Surrogate-model predictions for materials that may not exist (not calculations).

compound & symmetry & case & theory & meta-GGA (r2SCAN) adsorption energy for *H [eV] \\
\hline
Fe₂Ba₂N₃ & Cmce, #64 & (201) face & ML-r2SCAN & -0.78 \\